Estimates for ideal, clean interfaces

ML-predicted r²SCAN+rVV10 run on PaN(100) (Fm-3m) on AgSbF6(100) (Ia-3) (remark: this method failed a lab check: work of separation) finished: work of separation (WoS) = 5.58 J/m^2
ML-predicted r²SCAN+rVV10 run on NbN(100) (Fm-3m) on Nb3Al2C(100) (P4132) finished: work of separation (WoS) = 3.54 J/m^2
ML-predicted r²SCAN+rVV10 run on Fm-3m Ir2P(100) on P42/nmc Zn3P2(001) (remark: this method failed a lab check: work of separation) finished: work of separation (WoS) = 3.77 J/m^2
ML-predicted r²SCAN+rVV10 run on NbTe4(100) (P4/mcc) on Pd3S(110) (Cmcm) finished: work of separation (WoS) = 1.72 J/m^2
ML-predicted r²SCAN+rVV10 run on Tm(10-10) (P63/mmc) on Ba2ZrS4(001) (I4/mmm) (remark: this method failed a lab check: work of separation) finished: work of separation (WoS) = 1.32 J/m^2
ML-predicted r²SCAN+rVV10 run on InP(110) (F-43m) on PrScO3(001) (Pnma) finished: work of separation (WoS) = 1.25 J/m^2
ML-predicted r²SCAN+rVV10 run on V3Sn(100) (Pm-3n) on K2PtCl6(100) (Fm-3m) (remark: this method failed a lab check: work of separation) finished: work of separation (WoS) = 1.76 J/m^2
ML-predicted r²SCAN+rVV10 run on Cu(110) (Fm-3m) on Nb3Sn(110) (Pm-3n) finished: work of separation (WoS) = 4 J/m^2
ML-predicted r²SCAN+rVV10 run on Co2FeAl(110) (Fm-3m) on Rh(111) (Fm-3m) finished: work of separation (WoS) = 4.83 J/m^2
ML-predicted r²SCAN+rVV10 run on LaSe(100) (Fm-3m) on Nb2AlC(0001) (P63/mmc) finished: work of separation (WoS) = 2.12 J/m^2
ML-predicted r²SCAN+rVV10 run on WB(001) (I41/amd) on Ir2P(110) (Fm-3m) finished: work of separation (WoS) = 4.15 J/m^2
ML-predicted r²SCAN+rVV10 run on MoSi2(110) (I4/mmm) on RbTmS2(0001) (R-3m) (remark: this method failed a lab check: work of separation) finished: work of separation (WoS) = 0.31 J/m^2
ML-predicted r²SCAN+rVV10 run on KCl(110) (Fm-3m) on AgI(110) (F-43m) finished: work of separation (WoS) = 0.43 J/m^2
ML-predicted r²SCAN+rVV10 run on MnPd(001) (P4/mmm) on YPt3(100) (Pm-3m) finished: work of separation (WoS) = 5.17 J/m^2
ML-predicted r²SCAN+rVV10 run on I4/mmm Pa(110) on F-43m SiGe(110) (remark: this method failed a lab check: work of separation) finished: work of separation (WoS) = 2.99 J/m^2
ML-predicted r²SCAN+rVV10 run on Pm-3n Mo3Ga(100) on C2/m Nb2Se(001) finished: work of separation (WoS) = 2.25 J/m^2
ML-predicted r²SCAN+rVV10 run on P63/mmc Tc(0001) on P4/mmm K2PdCl4(100) (remark: this method failed a lab check: work of separation) finished: work of separation (WoS) = 0.8 J/m^2
ML-predicted r²SCAN+rVV10 run on Ag(111) (Fm-3m) on Cu3Al(001) (Pmmn) finished: work of separation (WoS) = 2.39 J/m^2
ML-predicted r²SCAN+rVV10 run on P-421m BaS3(101) on Pmn21 Ag3AsS4(010) finished: work of separation (WoS) = 0.59 J/m^2
ML-predicted r²SCAN+rVV10 run on V(110) in contact with rutile-type GeO2(110) (remark: this method failed a lab check: a work of adhesion's change between two substrates) finished: interfacial cleavage energy = 3.12 J/m^2
ML-predicted r²SCAN+rVV10 run on Er(0001) (P63/mmc) on La2O2Se(0001) (P-3m1) (remark: this method failed a lab check: work of separation) finished: work of separation (WoS) = 1.67 J/m^2
ML-predicted r²SCAN+rVV10 run on Ni(111) (Fm-3m) on V3B4(001) (Immm) finished: work of separation (WoS) = 4.97 J/m^2
ML-predicted r²SCAN+rVV10 run on Cu(100) (Fm-3m) on TaP(001) (I41md) finished: work of separation (WoS) = 4.11 J/m^2
ML-predicted r²SCAN+rVV10 run on R-3m PdCoO2(01-15) on Fm-3m NdTe(100) finished: work of separation (WoS) = 2.67 J/m^2